# Estimates from a network trained on simulations for known or invented materials

[ML-DFT-r2SCAN] Sc2Zn16Ge in R3m, no. 160: elastic modulus = 141 GPa
[ML-r²SCAN with spin–orbit coupling] LuAuOSe in P21: r2SCAN Eg w/ SOC = 1.80 eV
[ML-DFT-r2SCAN] LaSn4 in Cmcm, no. 63: vib. free energy (100 K) = 5.1 meV/atom
[ML-DFT-r2SCAN] TlAl3N4 in P3m1: ⟨ħω_LO⟩ = 82.6 meV
[ML-DFT-r2SCAN] CrZrAu in Cmcm, no. 63: Im ε_inter at ħω = 0.5 eV = 42.6
[ML-DFT-r2SCAN] HfO2 in P42/nmc, neutral Hf vacancy, Hf-rich: ΔM_tot = 1.90 μ_B
[ML-DFT-r2SCAN] NiPdPt2 in P4/mmm, no. 123: localised surface plasmon Q factor (−ε1/ε2) for 633 nm light = 0.85
[ML-DFT-r2SCAN] Mg2InSn7 in P-4m2: Im ε_inter at ħω = 0.5 eV = 120
[ML-DFT-r2SCAN] Pd8AuZn2 in C2/m: Im ε_inter at ħω = 1.5 eV = 28.6
[ML-DFT-r2SCAN] In3TePd12W2N6 in P-6m2, no. 187: worst-axis ρ0λ = 52 ×10⁻¹⁶ Ω m²
[ML-r²SCAN shifted to the HSE06 gap] Ag3Cr(CO)6 in P-31m: ideal solar cell efficiency for a 0.5 μm thick absorber with direct absorption only = 1.1 %
[ML-r²SCAN and HSE06] CrRuCl7 in Imma: integrated molar absorption coefficient of the strongest IR band = 539 km/mol
[ML-r²SCAN with spin–orbit coupling] LaMgTiN3 in Imm2: k-linear spin-splitting coefficient of the valence band = 0.1267 eV Å
[ML-r²SCAN shifted to the HSE06 gap] Ag2Zr3SeF12 in R-3m, no. 166: n(0) = 1.73
[ML-DFT-r2SCAN] Mn2GeF6 in P-1, no. 2: r²SCAN bandgap excluding SOC = 3.62 eV
[ML-DFT-r2SCAN] BaLu2O4 in Fd-3m, no. 227: hole Fröhlich parameter αh = 4.0
[ML-r²SCAN shifted to the HSE06 gap] ScB12H12 in C2/c: long-wavelength Δn = 0.089
[ML-r²SCAN+rVV10] Sr5Al3Tl2Sb5O5 in P6_3mc, no. 186: cohesive energy (E_coh) = 4.53 eV/atom
[ML-DFT-r2SCAN] Y2TiGa8 in P4/mmm, no. 123: solar-weighted absorptance of an optically thick sample = 34.2 %
[ML-DFT-r2SCAN] HoBi2O4I in P4/mmm, no. 123: elastic constant C44 = 28.5 GPa
[ML-r²SCAN+rVV10] Sr2MoAl in R3m, no. 160: elastic modulus = 28.8 GPa
[ML-r²SCAN+rVV10] CsInTe2 in I4/mcm: vib. free energy (1000 K) = -572 meV/atom
[ML-r²SCAN+rVV10] Th5Sc15Sb4Te15Se5 in P-3, no. 147: Im ε_inter at ħω = 5 eV = 9.0
[ML-DFT-r2SCAN] V6NbAl5 in Cmmm, no. 65: Im ε_inter at ħω = 1 eV = 35.8